Learned estimates of DFT results (not first-principles results).

ML-HSE06 run on Cu4Fe4OS7 (No. 216) finished: predicted band gap = 1.15 eV